Estimates, from a fitted model

Key facts about scandium digermanate (Sc₂Ge₂O₇)
• ML-estimated Young's modulus: 198 GPa
pretty sure the ML-estimated Young modulus of Ti₀.₆₂Ta₀.₃₈C is 484 GPa
By comparison, the ML-estimated Young modulus of Ni₀.₇₁Zn₀.₂₉ is 178 gigapascals.
The ML-estimated Young's modulus of BaH₆In₅N₈, for what it's worth, is 93 GPa.